Q: What does ML-DFT-HSE06 give for RhInSr3O6 (R-3c, #167)?
A: The predicted band gap is 3.28 eV.

Task: estimate the ML-DD-r2SCANH with spin-orbit coupling result for Ti3Ca2O8 (C2/m, #12).
Answer: predicted band gap 5.24 eV

Task: estimate the ML-DFT-HSE06 result for CdLi2H4 (Pnma, #62).
Answer: predicted band gap 4.15 eV

Task: estimate the ML-DFT-HSE06 result for Si3VTe8 (R-3m, #166).
Answer: predicted band gap 0.00 eV

Task: estimate the ML-DFT-HSE06 result for CsCoHP3O10 (C2).
Answer: predicted band gap 2.84 eV

Q: What does ML-DFT-HSE06 give for RbSrPaP3 (Cmcm)?
A: The predicted band gap is 0.17 eV.

Task: estimate the ML-GW (G₀W₀@HSE06) result for K3Na2LiAsP17 (P63/mmc).
Answer: predicted band gap 2.92 eV

Q: What does ML-DFT-HSE06 give for TiTa4MgSe8S4 (P3m1, #156)?
A: The predicted band gap is 0.00 eV.

Task: estimate the ML-GW (G₀W₀@r2SCAN) result for HfAg3NaTe4 (P-1, #2).
Answer: predicted band gap 2.24 eV

Task: estimate the ML-evGW0 result for BaLa2MgO5 (Immm).
Answer: predicted band gap 4.97 eV

Task: estimate the ML model of an optimally tuned hybrid with spin-orbit coupling result for ordered Cd0.5Zn0.5GeP2 (I-4, #82).
Answer: predicted band gap 1.85 eV

Task: estimate the ML-DFT-HSE06 result for FrAg(NO3)2 (P-1).
Answer: predicted band gap 4.37 eV

Q: What does ML-DFT-HSE06 give for Au4Sn2CuTh2Ca2 (Cm, #8)?
A: The predicted band gap is 0.00 eV.

Q: What does ML-DFT-HSE06 give for Hg3AsO4Cl (P213, #198)?
A: The predicted band gap is 3.28 eV.

Q: What does ML-DFT-HSE06 give for Nb10S3 (R-3m, #166)?
A: The predicted band gap is 0.00 eV.

Q: What does ML-DFT-HSE06 give for Hg5Te19Pd6Rh3 (P-31c, #163)?
A: The predicted band gap is 0.00 eV.